Approximate values: calculated results with some random noise added.

System: Cd in the Al matrix (T = 500 K); functional: approximate r²SCAN; free energy of grain boundary segregation: -0.76 eV.
Result for Al on Hf's site next to interstitial Cu in monoclinic HfO2 (P21/c), approximate HSE06 level, metastable (0/-1) charge transition level below the CBM: about -0.37 eV.
The short answer is that the approximate r2SCAN (Ansatz, unrelaxed, k points: 2, spin orbit: False) shift in the Schottky barrier for electrons for a substitutional tin impurity at the amorphous-Ti0.50Si0.50-on-Si contact (sample 10, atomic plane 1, Si site 2, first shell of 2 Ti and 2 Si) is 0.00 eV.
For a system consisting of boron in hexagonal close-packed cobalt at 500 K, the approximate r²SCAN free energy of grain boundary segregation is about -0.8 eV.
